# Properties predicted by machine learning (not first-principles results)

## BiAu5Pd6 (Immm)
ML-r²SCAN results
plasma frequency: 4.63 eV

## SrSn3Te4 (R-3c)
ML-optB86b-vdW results
energy of formation: -0.61 eV/atom

## Cd4Se3S (P-43m)
ML-r2SCANh results
electronic permittivity: 5.86

## HgCdTe2(100) (P-4m2) [zincblende (110)]/CuI(110) (F-43m) junction
ML-r2SCAN+rVV10 results
remark: this method failed a lab check
work of separation: 0.40 J/m²

## MgY2 (Pnma), (013) face
ML-r²SCAN results
work function: 3.39 eV

## ZnS0.1875Se0.75Te0.0625/Al0.875Ga0.125As0.625P0.375 heterojunction grown on In0.25Al0.75As(001)
ML-HSE06 with spin–orbit coupling results
remark: this method failed a lab check
hole barrier from the first layer into the second: -0.32 eV

## Li5SbO5 (I4mm)
ML-HSE results
predicted band gap: 4.19 eV

## SrHf0.5Ti0.5O3/Ca0.5Pb0.5SnO3 heterojunction grown on K0.5Na0.5Ta0.5Nb0.5O3(001)
an ML model of a dielectric-dependent hybrid with spin–orbit coupling results
remark: this method failed a lab check
hole barrier from the first layer into the second: -1.01 eV

## PbHg2F6 (P321), (10-11) surface, from the bulk band edges
ML-r²SCAN results
ionization energy: 7.18 eV

## PbCs2Si (I4_1/a), (121) face
ML-r2SCAN+rVV10 results
surface energy: 0.28 J/m2

## amorphous 60.9HfO2·30.4TiO2·8.7Ta2O5
ML-r2SCAN with HSE06's shift results
remark: a learned potential made the glass; this method failed a lab check
predicted Tauc gap: 4.33 eV

## InAs0.5Sb0.5/In0.5625Al0.4375Sb heterojunction grown on InP0.4375Sb0.5625(001)
ML-HSE06 with spin–orbit coupling results
remark: this method failed a lab check
hole barrier from the first layer into the second: -0.09 eV

## La8Li7SbS14 (Cm)
ML-HSE results
predicted band gap: 1.56 eV

## Mo3Co10Th2 (P-1)
ML-r²SCAN results
remark: without LO-TO splitting
top optical phonon: 331 cm-1

## ZnTl2B2O5 (P31m)
ML-r²SCAN results
static permittivity: 12.9

## a-HfO2–crystalline NbAlN2 interface
ML-r²SCAN results
remark: a learned potential made the glass
unrelaxed work of separation: 2.95 J/m²

## Ag2TlRbCl6 (R3)
ML-r2SCAN+rVV10 results
hole mass: 1.82 m_e

## amorphous La0.49Zn0.4Zr0.11O1.125N0.153
ML-r2SCAN with HSE06's shift results
remark: a learned potential made the glass; this method failed a lab check
predicted Tauc gap: 3.38 eV

## PdBi2/Si(110) interface, with interfacial Sn
ML-r²SCAN results
interface energy: 0.63 J/m²

## Na4SnBr6 (R-3c)
ML-HSE results
electronic permittivity: 3.46

## Se in hcp Co at 450 K
ML-r²SCAN results
free energy of segregation to grain boundaries: -0.75 eV

## InAg4 (Pnma), Ag–In antisite pair, charge: 0
ML-r²SCAN results
energy to exchange two nearby atoms: 0.16 eV

## TaBe2V7Co7Mo2 (Pmma), (101) surface
ML-r²SCAN results
work function: 4.24 eV

## Sr4Ga4PtRh8 (C2/m)
ML-r²SCAN results
bulk modulus: 108 GPa

## MgS0.875Te0.125/Al0.75Ga0.25As heterojunction grown on AlAs(001)
ML-HSE06 with spin–orbit coupling results
remark: this method failed a lab check
hole barrier from the first layer into the second: -1.32 eV

## Mn3In2Cl8 (R-3m), (0001) surface
ML-r2SCAN+U+rVV10 results
ionization energy: 5.89 eV

## Rb2AmP4O12 (I-4)
ML-r²SCAN results
energy of formation: -2.58 eV/atom

## RbK2LuV2O8 (P-3m1)
ML-r²SCAN results
mean electron mass: 1.78 m_e

## boron nitride (P6_3/mmc), Be-for-B substitution
ML-r²SCAN results
remark: further charges may be stable
transition level above valence band (0/-1): 0.94 eV

## Ag2CoY5 (Pbam)
ML-r²SCAN results
bulk modulus: 58 GPa

## BaZr2P6Pb2O24 (P-1)
ML-r²SCAN results
hole mass: 12.4 m_e

## AlBS3 (Pna2_1)
ML-r²SCAN results
bulk modulus: 50.3 GPa